Output of a DFT surrogate (not calculations).

We ran ML-HSE06+SOC on the InAlAs (81.25% In)/GaAsSb (93.75% Sb) heterojunction, (110) orientation, at the in-plane lattice constant of In$_{0.75}$Al$_{0.25}$As (remark: this method failed a lab check) and found that its VBO (In$_{0.8125}$Al$_{0.1875}$As − GaAs$_{0.0625}$Sb$_{0.9375}$) is -0.79 eV.
We ran ML-r2SCAN meta-GGA on the Pt$_{9}$Sn$_{2}$Ge(101) surface (P4/mmm, No. 123) and found that its E$_{vac}$ − E$_{F}$ is 4.97 eV.
When a-La$_{0.85}$Hf$_{0.15}$O$_{1.35}$N$_{0.15}$ is calculated with ML-r2SCAN meta-GGA (remark: a learned potential made the glass), the total dielectric constant (electronic + ionic) is 26.3.
We ran ML-r2SCAN meta-GGA on Cu$_{2}$WO$_{5}$ (C2/m, No. 12) and found that its electron effective mass m* is 10.1 m_0.
We ran ML-r2SCAN meta-GGA on an isolated Sn solute atom in palladium and found that its enthalpy of dissolution of the solute from its elemental form is -2.04 eV.
When the β-Al$_{1.5}$In$_{0.25}$Ga$_{0.25}$O$_{3}$/β-Al$_{0.5}$In$_{0.25}$Ga$_{1.25}$O$_{3}$ heterojunction, ($\bar{2}$01) orientation, at the in-plane lattice constant of β-Ga$_{2}$O$_{3}$ is calculated with an ML model of a dielectric-dependent hybrid+SOC (remark: this method failed a lab check), the VBO (β-Al$_{1.5}$In$_{0.25}$Ga$_{0.25}$O$_{3}$ − β-Al$_{0.5}$In$_{0.25}$Ga$_{1.25}$O$_{3}$) is -0.34 eV.
When La$_{3}$GeI$_{3}$ (I4$_{1}$32, No. 214) is calculated with ML-r2SCAN+rVV10, the estimated bandgap energy is 0.00 eV.
When the ML MoS$_{2}$/NbC(100) interface is calculated with ML-r2SCAN+rVV10, the energy per unit area to separate the interface into unrelaxed slabs is 0.73 J/m2.
When Rb$_{2}$TiCl$_{4}$F$_{2}$ (C2/m, No. 12) is calculated with ML-r2SCAN meta-GGA, the ion-clamped dielectric constant (r²SCAN) is 2.79.
When SbAsSe$_{3}$ (P2$_{1}$/m, No. 11) is calculated with ML-r2SCAN+rVV10, the effective mass (holes) is 0.47 m_0.
When the (001) face of mercury(II) tetrathiocyanatocobaltate(II) (I$\bar{4}$, No. 82) is calculated with ML-r2SCAN meta-GGA, the ionization potential is 6.46 eV.
When the niobium subcarbide(102) surface (Pbcn, No. 60) is calculated with ML-r2SCAN meta-GGA, the specific surface energy is 2.95 J/m2.
When W$_{50}$B$_{29}$Ni$_{21}$ metallic glass is calculated with ML-r2SCAN meta-GGA (remark: a learned potential made the glass; the modulus is about 15% above a fully relaxed glass's), the tensile modulus is 256 GPa.
When CuCo$_{2}$Se$_{3}$ (P2/m, No. 10) is calculated with ML-HSE06 hybrid DFT, the estimated bandgap energy is 0.00 eV.
When Ca$_{4}$GeRh$_{3}$ (I4/mmm, No. 139) is calculated with ML-r2SCAN meta-GGA, the bulk modulus is 67 GPa.
We ran ML-r2SCAN+U on Cu$_{7}$PdO$_{6}$ (Fmm2, No. 42) (remark: without LO-TO splitting) and found that its top zone-centre optical mode is 657 cm⁻¹.
We ran ML-r2SCAN meta-GGA on a-Si$_{0.59}$Al$_{0.27}$Sr$_{0.14}$O$_{1.233}$N$_{0.328}$ (remark: a learned potential made the glass) and found that its ΔE$_{f}$ is -2.61 eV/atom.
We ran ML-r2SCAN meta-GGA on Hf$_{3}$ZrGe$_{2}$ (Fmm2, No. 42) and found that its ΔE$_{f}$ is -0.75 eV/atom.
We ran ML-r2SCAN meta-GGA on ZrTi$_{3}$S$_{6}$ (P$\bar{3}$1c, No. 163) and found that its estimated bandgap energy is 0.00 eV.
When the MgS$_{4}$In(100) surface (F$\bar{4}$3m, No. 216) is calculated with ML-GGA-PBEsol, the E$_{vac}$ − E$_{F}$ is 5.48 eV.
We ran ML-r2SCAN+rVV10 on MnThPo$_{3}$ (Cmc2$_{1}$, No. 36) (remark: without LO-TO splitting) and found that its top zone-centre optical mode is 171 cm⁻¹.
When K$_{4}$Mg$_{3}$Cl$_{10}$ (I4/mmm, No. 139) is calculated with ML-r2SCAN+rVV10, the electron effective mass m* is 0.46 m_0.
When CaAu5 on ZnSe(110) is calculated with ML-r2SCAN with HSE06 band edges (remark: this method failed a lab check), the barrier height Φ$_{Bn}$ is 0.82 eV.
When the point defect Ge$_\text{i}$ in GeBi$_{2}$Te$_{4}$ (R3m, No. 160) (at the chemical potential limit most favorable to the defect) is calculated with ML-r2SCAN+rVV10 with HSE06 band edges (remark: further charges may be stable), the formation energy with the Fermi level at midgap is 1.04 eV.